crystal; symmetry; system; method; remark; transition level above valence band (+1/0) [eV]
NaPr(SeO4)2; P-1; O vacancy; ML-DD-RSH-CAM; "further charges may be stable; 4f levels left out"; 3.02
Ba₂O₄Si; C2, monoclinic; point defect Oᵢ; ML-r²SCAN with HSE06 band edges; further charges may be stable; 0.91
CoF3; P63/m; S on F's site; ML-DD-RSH-CAM; further charges may be stable; 4.08
Cu₃Nd₆O₁₈SiTi₂; R3m, rhombohedral; point defect Mg_Nd; ML-hybrid DFT (HSE06); "further charges may be stable; 4f levels left out"; 0.28
MgMoO₄; I4₁/a, tetragonal; point defect V_O; ML-hybrid DFT (HSE06); further charges may be stable; 3.74
C₁₅H₁₃FN₂O₂S; P1̄, triclinic; point defect V_S; ML-DD-RSH-CAM; further charges may be stable; 0.78
AgBi₂InS₅; Cmc2₁, orthorhombic; point defect Ni_In; ML-r²SCAN with HSE06 band edges; further charges may be stable; 0.15
CaGa₂Se₄; Fddd, orthorhombic; point defect Ga_Ca; ML-r²SCAN with HSE06 band edges; further charges may be stable; 0.96
CsNaO₄Zn₃; Cm, monoclinic; point defect Pr_Na; ML-hybrid DFT (HSE06); "further charges may be stable; 4f levels left out"; 3.13
Ba₃CaP₈Sn₄; C2/c, monoclinic; point defect V_P; ML-r²SCAN+rVV10 with HSE06 band edges; further charges may be stable; 0.79
SrTa2O6; C2/c; interstitial O; ML-hybrid DFT (HSE06); further charges may be stable; 1.21
CaCd₂O₈V₂; P3m1, trigonal; point defect v_Ca; ML-r²SCAN with HSE06 band edges; further charges may be stable; 1.00